# Predictions of a model fitted to DFT

ML-r²SCAN+rVV10 with HSE06 band edges gives the Mn$_\text{Ga}$ defect in In$_2$GaAs$_3$ (P3m1, No. 156) (remark: further charges may be stable) a (0/−) level relative to the valence band maximum of 0.14 eV. ML-r2SCAN predicts that a neutral As vacancy in LaPt3As (P4/nmm) (As-rich) has a formation energy of 1.94 eV.